Estimated by a model fitted to DFT

Crystal  Method  Remark  Work of separation [J/m²]
R-3m Sb(0001) on Fm-3m Ag(110)  surrogate r²SCAN+rVV10  -  1.01
film of C15 MgCu2(100) on rhombohedral Pt3Te4(0001)  surrogate r²SCAN+rVV10  -  1.31
film of tetragonal BaNb4O6(001) on tetragonal CdSiAs2(101)  surrogate r²SCAN+rVV10  this method failed a lab check: work of separation  0.61
film of cubic LaAlO3(110) on orthorhombic GaO2H(100)  surrogate r²SCAN+rVV10  -  1.31
film of cubic PtP2(110) on tetragonal SnO2(100)  surrogate r²SCAN+rVV10  -  1.46
film of tetragonal NbAs(101) on rhombohedral KErS2(0001)  surrogate r²SCAN+rVV10  this method failed a lab check: work of separation  0.32
film of cubic ScPtSb(110) on tetragonal AgAlSe2(101)  surrogate r²SCAN+rVV10  -  1.19
film of anti-PbCl2-type Cs2S(100) on tetragonal CaO2(001)  surrogate r²SCAN+rVV10  -  0.39
film of hexagonal Ti2InN(0001) on hexagonal LiO(0001)  surrogate r²SCAN+rVV10  this method failed a lab check: work of separation  11.14
film of cubic Ba3SnO(111) on antifluorite Mg2Si(111)  surrogate r²SCAN+rVV10  this method failed a lab check: work of separation  1.35
film of α-V3S(100) on zinc-blende AlSb(110)  surrogate r²SCAN+rVV10  this method failed a lab check: work of separation  1.8
film of orthorhombic MgTi2O5(110) on β-TeO3(01-12)  surrogate r²SCAN+rVV10  -  1.98
F-43m CdS(110) on F-43m LiZnN(110)  surrogate r²SCAN+rVV10  -  0.93
film of trigonal Co2AlSi2(01-11) on tetragonal Sn(100)  surrogate r²SCAN+rVV10  -  1.76
film of hexagonal Cr2AlC(0001) on chalcopyrite AgGaTe2(101)  surrogate r²SCAN+rVV10  this method failed a lab check: work of separation  2.59
film of rhombohedral PdCoO2(0001) on orthorhombic CsS(010)  surrogate r²SCAN+rVV10  this method failed a lab check: work of separation  1.48
film of TaN(11-20) (P-6m2) on orthorhombic YAlO3(110)  surrogate r²SCAN+rVV10  this method failed a lab check: work of separation  2.1
film of trigonal Sb2Te(0001) on tetragonal V8N(100)  surrogate r²SCAN+rVV10  -  2.64
I4/mmm TiGa3(101) on I4/mmm Sr2ZnN2(001)  surrogate r²SCAN+rVV10  this method failed a lab check: work of separation  1.03
I4/mmm Sr2TiO4(110) on P41212 SiO2(100)  surrogate r²SCAN+rVV10  -  2.24
film of orthorhombic NiGe(011) on hexagonal MoC(10-10)  surrogate r²SCAN+rVV10  -  2.69
film of tetragonal Sn(110) on orthorhombic HfTe5(010)  surrogate r²SCAN+rVV10  -  0.36
P63/mmc Cd(0001) on R-3c InF3(0001)  surrogate r²SCAN+rVV10  this method failed a lab check: work of separation  0.63
film of tetragonal TiGa3(112) on orthorhombic NiSi(001)  surrogate r²SCAN+rVV10  -  2.74
film of cubic LuPd(110) on hexagonal Ru7B3(11-20)  surrogate r²SCAN+rVV10  -  4.03
film of scheelite-type HfGeO4(001) on β-CdUO4(010)  surrogate r²SCAN+rVV10  -  1.03
film of NiAs-type RhTe(10-10) on cubic Rb2Se(110)  surrogate r²SCAN+rVV10  this method failed a lab check: work of separation  0.55
film of trigonal SiTe2(01-11) on M'-GdTaO4(001)  surrogate r²SCAN+rVV10  this method failed a lab check: work of separation  0.7
P4/mmm NbRu(111) on P6/mmm Li3N(11-20)  surrogate r²SCAN+rVV10  this method failed a lab check: work of separation  3.14
Fd-3m Ge(100) on P63mc CdS(10-10)  surrogate r²SCAN+rVV10  -  0.9
film of tetragonal InGaP2(100) [zincblende (110)] on orthorhombic AlInN2(100) [wurtzite (11-20)]  surrogate r²SCAN+rVV10  -  1.53
film of bcc V(110) on C15 HfMo2(110)  surrogate r²SCAN+rVV10  -  4.88